Estimates for ideal, clean interfaces

I4/mcm Nb$_{5}$Si$_{3}$ (101)/R3m MoS$_{2}$ (0001) junction by ML-estimated r2SCAN+rVV10 (remark: this method failed a lab check: work of separation) → interfacial work of separation 1.3 J m⁻²
Fm$\bar{3}$m Xe (110)/R$\bar{3}$m RbNdSe$_{2}$ (10$\bar{1}$4) junction by ML-estimated r2SCAN+rVV10 → interfacial work of separation 0.1 J m⁻²
Fm$\bar{3}$m SnTe (100)/P4$_{2}$/mnm SnO$_{2}$ (100) junction by ML-estimated r2SCAN+rVV10 → interfacial work of separation 0.5 J m⁻²
P$\bar{6}$m2 MoP (10$\bar{1}$1)/R$\bar{3}$m Y$_{2}$C (0001) junction by ML-estimated r2SCAN+rVV10 → interfacial work of separation 3.1 J m⁻²